Estimated by a model fitted to DFT

surrogate HSE06 hybrid DFT gives La on Hf's site next to interstitial N in monoclinic HfO2 (P21/c) (remark: shallow levels aren't counted) a (3+/2+) charge transition level below the CBM of 5.38 eV.

ML-HSE06 hybrid DFT gives the complex formed by P at the N position and O at the N position in h-boron nitride (P6_3/mmc) (remark: shallow levels aren't counted) a (+/-) charge transition level below the CBM of 1.3 eV.

ML-HSE06 hybrid DFT predicts that the complex formed by Ga at the Si position and B at the Hf position in zircon-type hafnium silicate (remark: shallow levels aren't counted) has a (-/2-) charge transition level below the CBM of 5.52 eV.

ML-HSE06 hybrid DFT predicts that the complex formed by interstitial Zn and I at the O position in zinc oxide (remark: shallow levels aren't counted) has a (2+/+) charge transition level below the CBM of 0.14 eV.